Rough figures, taken from calculations and perturbed at random

When the La_Hf-Ta_Hf pair in polar orthorhombic HfO2 (Pca21) is calculated with approximate HSE06 (remark: some electrons of La_Hf–Ta_Hf(-6) may be the host's own; La_Hf–Ta_Hf(-6) may not be converged; some electrons of Ta_Hf(-5) may be the host's own; Ta_Hf(-5) may not be converged), the charge-conserving binding energy for La_Hf(-1) + Ta_Hf(-5) → La_Hf–Ta_Hf(-6) is -0.25 eV.